ML-r2SCAN+rVV10 predicts that 40ZnO·20SnO2·20SiO2·20WO3 glass (remark: a learned potential made the glass) has a modulus of elasticity of 75 GPa. ML-HSE06 gives Ga2GeTe [C2/c] a predicted bandgap energy of 0.9 eV. ML-r2SCAN+rVV10 predicts that Bi2Se3 monolayer on a Nb(110) electrode has an unrelaxed work of separation W_sep of 5.3 J m⁻². ML-r2SCAN gives IrAg2Au8 [C2/m, no. 12] a plasma energy of 5.1 eV. ML-r2SCAN gives ScPd on a GaAs(110) substrate an interface energy of 0.0 J m⁻². ML-r2SCAN+rVV10 predicts that Si24B19N38H19 glass (at.%, mass density 2.367 g cm⁻³) (remark: a learned potential made the glass) has a modulus of elasticity of 150 GPa. ML-r2SCAN+rVV10 predicts that Ag(001) on Mg-terminated MgB2(0001) (aluminium diboride type) (remark: this method failed a lab check) has an ideal work of separation of 2.2 J m⁻². ML-r2SCAN+rVV10 gives Ge68As16Se16 glass (remark: a learned potential made the glass) a ρ of 5.1 g cm⁻³.